SrSn2Te4 [Cmcm] was studied in ML-r2SCAN+rVV10, where its lightness in the CIE L*a*b* color space equals 74.

Within ML-DFT (r2SCAN), CoZr4Si [#229] is found to have a lightness in the CIE L*a*b* color space of 78.

Ti5Mn2ZnGa2 [Pm] was studied in ML-DFT (r2SCAN), where its lightness in the CIE L*a*b* color space equals 77.

Ir8CrIn2 [C2/m] was studied in ML-DFT (r2SCAN), where its lightness in the CIE L*a*b* color space equals 85.

Within ML-DFT (r2SCAN), CuSc4O14 [#128] is found to have a lightness in the CIE L*a*b* color space of 52.

La3Ni3Sn [Cmcm] was studied in ML-DFT (r2SCAN), where its lightness in the CIE L*a*b* color space equals 79.

GaScCaBa [#216] was studied in ML-DFT (r2SCAN), where its lightness in the CIE L*a*b* color space equals 77.

Within ML-DFT (r2SCAN), Zn3Si8Pd2Pt10 [#166] is found to have a lightness in the CIE L*a*b* color space of 78.

Within ML-DFT (r2SCAN), Hf2Ru3Ge [P4/mmm] is found to have a lightness in the CIE L*a*b* color space of 75.

Within ML-DFT (r2SCAN), Pt2Ir3Co2 [#65] is found to have a lightness in the CIE L*a*b* color space of 88.

Within ML-DFT (r2SCAN), CaBe2Ge2-type Ir2YSi2 is found to have a lightness in the CIE L*a*b* color space of 75.

Mg4La3 [#139] was studied in ML-DFT (r2SCAN), where its lightness in the CIE L*a*b* color space equals 87.

Within ML-r2SCAN+rVV10, RhCo2Sr6 [#162] is found to have a lightness in the CIE L*a*b* color space of 76.

ZnGa2Pt5 [#55] was studied in ML-DFT (r2SCAN), where its lightness in the CIE L*a*b* color space equals 84.

Sr2NiFe3 [R-3m] was studied in ML-DFT (r2SCAN), where its lightness in the CIE L*a*b* color space equals 79.

Ba2Pd4ZnGe3 [P-4m2] was studied in ML-DFT (r2SCAN), where its lightness in the CIE L*a*b* color space equals 80.